Surrogate-model predictions

crystal, method, remark, result
Pm-3m RuAl(111) on F-43m NiMnSb(111), estimated r2SCAN+rVV10, -, work of interfacial separation 5.7 J/m2
NiGe (001)/Nb5Si3 (100) junction, estimated r2SCAN+rVV10, -, work of interfacial separation 4 J/m2
RuAl (110)–Zr-terminated ZrB2 (0001) interface, estimated r2SCAN+rVV10, "this method has passed no lab check, and failed one on pairs that react", work of separation (WoS) 4.7 J/m2
Mo (110)/InS (100) junction, estimated r2SCAN+rVV10, this method failed a lab check: work of separation, work of interfacial separation 2.5 J/m2
Pt3Si (11-1)/Pt2Ge (11-21) junction, estimated r2SCAN+rVV10, -, work of interfacial separation 3.1 J/m2
TaN (10-10) (P-6m2)/MgRh2O4 (110) junction, estimated r2SCAN+rVV10, this method failed a lab check: work of separation, work of interfacial separation 2.3 J/m2
NaBr (110)/Sb2Se3 (100) junction, estimated r2SCAN+rVV10, -, work of interfacial separation 0.2 J/m2
Zr (0001)/TaIr3 (111) junction, estimated r2SCAN+rVV10, -, work of interfacial separation 5.2 J/m2
F-43m GaP(110) on C2/c BiO2(100), estimated r2SCAN+rVV10, -, work of interfacial separation 0.4 J/m2
Im-3m K(100) on Pnma La2TiO5(001), estimated r2SCAN+rVV10, this method failed a lab check: work of separation, work of interfacial separation 0.5 J/m2
Fm-3m LaSe(100) on P4/nmm NdSF(001), estimated r2SCAN+rVV10, this method failed a lab check: work of separation, work of interfacial separation 1.1 J/m2
Pnma Sb2S3(100) on Ibam SiS2(010), estimated r2SCAN+rVV10, -, work of interfacial separation 0.2 J/m2
Ta2C (0001)/CaGa4O7 (100) junction, estimated r2SCAN+rVV10, this method failed a lab check: work of separation, work of interfacial separation 3.3 J/m2
Ba2ZnBi2 (110)/hexagonal Si3N4 (11-20) junction, estimated r2SCAN+rVV10, -, work of interfacial separation 1.8 J/m2
AlB2 (10-11)/MoSe2 (0001) junction, estimated r2SCAN+rVV10, this method failed a lab check: work of separation, work of interfacial separation 0.4 J/m2
YPt2 (111)/YMg (110) junction, estimated r2SCAN+rVV10, -, work of interfacial separation 3.4 J/m2